Y(10-10)/monolayer WSSe (S side down) by ML-r2SCAN+rVV10 with HSE06 band edges (remark: this method failed a lab check) → n-SBH 0.76 eV